# Learned estimates of DFT results for materials that may not exist

ML-HSE run on Pu3Sb2Sn8Te12 [Fmmm, No. 69] finished: estimated band gap Eg = 0.00 eV
ML-r²SCAN run on AlCu2GaTe4 [P-1, No. 2] (remark: without LO-TO splitting) finished: highest Γ-point phonon frequency = 318 cm^-1
ML-r²SCAN run on Ge10Mn3 [P6_3/mmc, No. 194] finished: average linear thermal expansivity at T = 300 K = 15.5 ppm/K
ML-r²SCAN run on Be3MgO9Ru2 [P6_3/mmc, No. 194], (10-11)-oriented surface finished: surface energy per unit area = 1.37 J/m^2
ML-r²SCAN run on Cu3S4Si [R3, No. 146] finished: free-carrier plasma frequency = 2.07 eV
ML-r2SCAN+U run on K2Cu2Zr2O7 [P-31m], (10-10) surface finished: surface energy per unit area = 0.75 J/m^2
ML-r²SCAN run on Hf [P6_3/mmc, No. 194], Te in dilute solid solution finished: enthalpy of dissolution of the solute from its elemental form = -0.29 eV
ML-r2SCAN+U run on FeLi3NiO8Sc3 [C222, No. 21] finished: E_form = -2.78 eV/atom
ML-HSE run on Sb2O5 [Pmmn], Sb vacancy (remark: further charges may be stable) finished: ε(0/-1) − Ev = 1.78 eV
ML-r2SCAN+rVV10 run on AgCa2O6Sb [P2_1/m, No. 11] finished: shear modulus of elasticity = 57 GPa
ML-r2SCAN with HSE06 band edges run on SrAl2GeO6 [P312], Cu on Sr's site, in the growth that favours it most (remark: further charges may be stable) finished: formation energy with the Fermi level at midgap = 1.95 eV
ML-r²SCAN run on CaLaP [I4/mmm], (001) surface finished: vacuum work function = 2.15 eV
ML-r²SCAN run on AcPtBi [P63/mmc] (remark: without LO-TO splitting) finished: highest Γ-point phonon frequency = 132 cm^-1
ML-r2SCAN+U run on NiO6Sr2W [C2/m, No. 12] finished: electron effective mass = 2.8 m_e
ML-r²SCAN run on RuSe4V [P2_1/c, No. 14] finished: free-carrier plasma frequency = 1.09 eV
ML-r²SCAN run on Ba2CuNRu [P4/mmm, No. 123], neutral N vacancy, in the nitrogen-rich limit finished: ΔEf = 3.20 eV
an ML model of the study of adsorption in HSE06 (starting from r2SCAN's structures) run on YKBi2 [P4/nmm], (001) surface finished: HSE06 adsorption energy of CO = -0.26 eV
ML-r2SCAN+rVV10 run on film of Sn(101) on TiSe2(0001) (remark: this method failed a lab check) finished: separation work = 0.56 J/m^2
ML-r²SCAN run on AlS5SbSr2 [Cmc2_1, No. 36], temperature: 300 finished: mean κ_lat at 300 K with no phonon–isotope scattering (r2SCAN phonon BTE) = 1.22 W/(m·K)
ML-r²SCAN run on Ag2LaY [Amm2, No. 38] finished: bulk modulus B = 60 GPa
ML-r2SCAN+rVV10 run on MgSnInOx glass (Mg:Sn:In = 40:36:24) (remark: a learned potential made the glass) finished: material density = 5.64 g/cm³
ML-r²SCAN run on BaO4Sr3 [R-3m, No. 166] finished: shear modulus of elasticity = 52 GPa
ML-r2SCAN+rVV10 with HSE06 band edges run on Cu2CdSnTe4(101)/LaOF(001) finished: valence-band edge of Cu2CdSnTe4 above that of LaOF = 2.53 eV
ML-r2SCAN+rVV10 run on Ti-Al-Y-O-N glass (cation ratio Ti:Al:Y = 52:30:18, N/(N+O) = 0.2) (remark: a learned potential made the glass) finished: Young's modulus = 141 GPa